Surrogate-model predictions

With ML-estimated r2SCAN+rVV10, we obtain for C2/m NbAs2(10-1) on P6/mmm NbB2(0001) an ideal work of separation (W$_{sep}$) of 3.4 J m⁻².
Calculations on Fd$\bar{3}$m HfW$_{2}$(111) deposited on Im$\bar{3}$m Ra(110) with ML-estimated r2SCAN+rVV10 yield an ideal work of separation (W$_{sep}$) of 2 J m⁻².
Calculations on Fdd2 Au$_{2}$O$_{3}$(110) deposited on R$\bar{3}$m Sb$_{2}$Te$_{3}$(0001) with ML-estimated r2SCAN+rVV10 yield an ideal work of separation (W$_{sep}$) of 1.7 J m⁻².
Calculations on R$\bar{3}$m GaGeTe(0001) deposited on Fm$\bar{3}$m MgO(100) with ML-estimated r2SCAN+rVV10 yield an ideal work of separation (W$_{sep}$) of 0.3 J m⁻².
Calculations on I4/mmm In(001) deposited on P4$_{1}$2$_{1}$2 SiO$_{2}$(001) with ML-estimated r2SCAN+rVV10 (remark: this method failed a lab check: work of separation) yield an ideal work of separation (W$_{sep}$) of 1.1 J m⁻².
With ML-estimated r2SCAN+rVV10, we obtain for Pm-3m ErMg(100) on Fd-3m Ge(110) (remark: this method failed a lab check: work of separation) an ideal work of separation (W$_{sep}$) of 2.9 J m⁻².
With ML-estimated r2SCAN+rVV10, we obtain for Fd-3m YPt2(111) on Fm-3m Ir(110) an ideal work of separation (W$_{sep}$) of 4.8 J m⁻².
With ML-estimated r2SCAN+rVV10, we obtain for P4/mmm TaRu(111) deposited on P3$_{1}$21 Te(10$\bar{1}$0) (remark: this method failed a lab check: work of separation) an ideal work of separation (W$_{sep}$) of 2.9 J m⁻².
With ML-estimated r2SCAN+rVV10, we obtain for P63/mcm Zr5Al3C(10-11) on P63mc ZnO(10-10) (remark: this method failed a lab check: work of separation) an ideal work of separation (W$_{sep}$) of 2.5 J m⁻².
Calculations on Fd$\bar{3}$m YNi$_{2}$(111) deposited on I4/mmm HfH$_{2}$(101) with ML-estimated r2SCAN+rVV10 yield an ideal work of separation (W$_{sep}$) of 2.4 J m⁻².
Calculations on Pm-3m RuAl(100) on Pmmn TaNi3(001) with ML-estimated r2SCAN+rVV10 yield an ideal work of separation (W$_{sep}$) of 4.8 J m⁻².
With ML-estimated r2SCAN+rVV10, we obtain for Pm$\bar{3}$m MgPd(111) deposited on P6$_{3}$/mmc Re(10$\bar{1}$0) an ideal work of separation (W$_{sep}$) of 3.3 J m⁻².
With ML-estimated r2SCAN+rVV10, we obtain for P6$_{3}$/mmc Co(10$\bar{1}$1) deposited on R$\bar{3}$m RbLaSe$_{2}$(10$\bar{1}$4) (remark: this method failed a lab check: work of separation) an ideal work of separation (W$_{sep}$) of 1.3 J m⁻².
With ML-estimated r2SCAN+rVV10, we obtain for I$\bar{4}$ BPO$_{4}$(100) deposited on R$\bar{3}$m KErTe$_{2}$(10$\bar{1}$4) an ideal work of separation (W$_{sep}$) of 0.5 J m⁻².
Calculations on Pnma BaCu$_{2}$S$_{2}$(101) deposited on P$\bar{3}$m1 Nd$_{2}$O$_{2}$S(0001) with ML-estimated r2SCAN+rVV10 yield an ideal work of separation (W$_{sep}$) of 0.9 J m⁻².
With ML-estimated r2SCAN+rVV10, we obtain for Fm-3m Pb(100) on F-43m BAs(110) (remark: this method failed a lab check: work of separation) an ideal work of separation (W$_{sep}$) of 0.8 J m⁻².
With ML-estimated r2SCAN+rVV10, we obtain for Im$\bar{3}$m Nb(110) deposited on Pm$\bar{3}$m LaMg(110) an ideal work of separation (W$_{sep}$) of 2.5 J m⁻².
Calculations on Fm$\bar{3}$m Fe$_{3}$Al(100) deposited on P4/mbm V$_{3}$B$_{2}$(201) with ML-estimated r2SCAN+rVV10 yield an ideal work of separation (W$_{sep}$) of 4.8 J m⁻².
Calculations on Cmcm TaB(111) on Fm-3m ScSe(100) with ML-estimated r2SCAN+rVV10 yield an ideal work of separation (W$_{sep}$) of 1.8 J m⁻².
Calculations on I4/mmm KrF$_{2}$(101) deposited on R$\bar{3}$m NaErS$_{2}$(0001) with ML-estimated r2SCAN+rVV10 yield an ideal work of separation (W$_{sep}$) of 0.7 J m⁻².
Calculations on P4$_{2}$/mnm IrO$_{2}$(100) deposited on Fm$\bar{3}$m CaO(100) with ML-estimated r2SCAN+rVV10 (remark: this method failed a lab check: work of separation) yield an ideal work of separation (W$_{sep}$) of 1 J m⁻².
Calculations on P-3m1 Sc2C(10-10) on R-3m Bi(0001) with ML-estimated r2SCAN+rVV10 yield an ideal work of separation (W$_{sep}$) of 1.7 J m⁻².
With ML-estimated r2SCAN+rVV10, we obtain for C2/c Cu$_{6}$Sn$_{5}$(001) deposited on P4$_{2}$/nmc HfO$_{2}$(001) (remark: this method failed a lab check: work of separation) an ideal work of separation (W$_{sep}$) of 0.8 J m⁻².
Calculations on Fm$\bar{3}$m Pt(111) deposited on Fm$\bar{3}$m Co$_{2}$FeAl(100) with ML-estimated r2SCAN+rVV10 yield an ideal work of separation (W$_{sep}$) of 4.9 J m⁻².